At the ML-DFT (r2SCAN) level, Sr₃Bi₂TeO₉ (P-3c1) shows a highest LO frequency of the IR-active modes of 685 cm⁻¹.